{"formula": "triclinic Y2Ca3O6", "sg": "P-1", "case": "O diffusion via vacancies, ion charge: -2, path: the easiest", "xc": "ML-r²SCAN on a learned potential's paths", "migration barrier Em [eV]": 1.02}
{"formula": "hexagonal Mo3Ni2O8", "sg": "P63mc", "case": "Ni diffusion via vacancies, ion charge: 2, path: the easiest", "xc": "ML-HSE06 on a learned potential's paths", "migration barrier Em [eV]": 1.20}
{"formula": "trigonal CoZnTeO6", "sg": "P-31c", "case": "Te diffusion via vacancies, ion charge: 2, path: the easiest", "xc": "ML-r²SCAN+U on a learned potential's paths", "migration barrier Em [eV]": 2.50}
{"formula": "trigonal Cu2SrS2", "sg": "P-3m1", "case": "diffusion of interstitial Sr, ion charge: 1, path: the easiest", "xc": "ML-HSE06 on a learned potential's paths", "migration barrier Em [eV]": 0.89}
{"formula": "tetragonal Ti4Sr3BaO12", "sg": "I4mm", "case": "O diffusion via vacancies, ion charge: -2, path: the easiest", "xc": "ML-HSE06 on a learned potential's paths", "migration barrier Em [eV]": 0.49}
{"formula": "Nb4Co3N", "sg": "Pm-3m", "case": "N migration by the interstitial mechanism, path: the easiest", "xc": "ML-r²SCAN on a learned potential's paths", "migration barrier Em [eV]": 1.73}
{"formula": "SrHgSn", "sg": "P63mc", "case": "Sr migration by the vacancy mechanism, path: the easiest", "xc": "ML-r²SCAN on a learned potential's paths", "migration barrier Em [eV]": 1.54}
{"formula": "Rb2CdO2", "sg": "Pbcn", "case": "O migration by the vacancy mechanism, charge: 2, path: the easiest", "xc": "ML-r²SCAN on a learned potential's paths", "migration barrier Em [eV]": 0.69}
{"formula": "orthorhombic UMn3P3Rh6Pb3", "sg": "Cmm2", "case": "Rh diffusion via vacancies, path: the easiest", "xc": "ML-r²SCAN on a learned potential's paths", "migration barrier Em [eV]": 1.73}
{"formula": "Zn2MnTa2O8", "sg": "C2/c", "case": "Zn migration by the interstitial mechanism, charge: 2, path: the easiest", "xc": "ML-r²SCAN+U on a learned potential's paths", "migration barrier Em [eV]": 0.87}
{"formula": "orthorhombic AlPdSc", "sg": "Pnma", "case": "Pd diffusion via vacancies, path: the easiest", "xc": "ML-r²SCAN on a learned potential's paths", "migration barrier Em [eV]": 1.52}
{"formula": "tetragonal SnSr4O5", "sg": "I4", "case": "O diffusion via vacancies, ion charge: -2, path: the easiest", "xc": "ML-r²SCAN+rVV10 on a learned potential's paths", "migration barrier Em [eV]": 1.03}
{"formula": "monoclinic ZnCd2Se3", "sg": "Cc", "case": "diffusion of interstitial Zn, ion charge: 1, path: the easiest", "xc": "ML-r²SCAN+rVV10 on a learned potential's paths", "migration barrier Em [eV]": 0.69}
{"formula": "monoclinic NbScO4", "sg": "P2/c", "case": "Sc diffusion via vacancies, ion charge: 3, path: the easiest", "xc": "ML-r²SCAN on a learned potential's paths", "migration barrier Em [eV]": 2.34}
{"formula": "rhombohedral AgFe3Al6Si6O30B3F", "sg": "R3m", "case": "diffusion of interstitial F, ion charge: -1, path: the easiest", "xc": "ML-r²SCAN+U on a learned potential's paths", "migration barrier Em [eV]": 1.72}
{"formula": "tetragonal Ru2ErZr3", "sg": "P4/mmm", "case": "Zr diffusion via vacancies, path: the easiest", "xc": "ML-r²SCAN on a learned potential's paths", "migration barrier Em [eV]": 1.32}
{"formula": "orthorhombic LaSe3", "sg": "Cmcm", "case": "diffusion of interstitial La, path: the easiest", "xc": "ML-r²SCAN+rVV10 on a learned potential's paths", "migration barrier Em [eV]": 0.60}
{"formula": "hexagonal Yb", "sg": "P63/mmc", "case": "Yb diffusion via vacancies, path: the easiest", "xc": "ML-r²SCAN on a learned potential's paths", "migration barrier Em [eV]": 0.52}
{"formula": "Ga8SbAs7", "sg": "F-43m", "case": "Ga migration by the interstitial mechanism, path: the easiest", "xc": "ML-r²SCAN+rVV10 on a learned potential's paths", "migration barrier Em [eV]": 0.73}
{"formula": "orthorhombic VGaBeO4", "sg": "Pnma", "case": "vanadium diffusion via vacancies, ion charge: 2, path: the easiest", "xc": "ML-HSE06 on a learned potential's paths", "migration barrier Em [eV]": 1.85}
{"formula": "CuInSe2", "sg": "P-4m2", "case": "Cu migration by the vacancy mechanism, charge: 1, path: the easiest", "xc": "ML-r²SCAN on a learned potential's paths", "migration barrier Em [eV]": 1.10}
{"formula": "chalcopyrite MgGeAs2", "case": "Mg diffusion via vacancies, ion charge: 2, path: the easiest", "xc": "ML-r²SCAN on a learned potential's paths", "migration barrier Em [eV]": 0.68}
{"formula": "cubic Cd3HgS4", "sg": "P-43m", "case": "Cd diffusion via vacancies, ion charge: 2, path: the easiest", "xc": "ML-HSE06 on a learned potential's paths", "migration barrier Em [eV]": 0.95}
{"formula": "monoclinic ScMgBiSe4", "sg": "P2/m", "case": "Se diffusion via vacancies, ion charge: -2, path: the easiest", "xc": "ML-HSE06 on a learned potential's paths", "migration barrier Em [eV]": 1.26}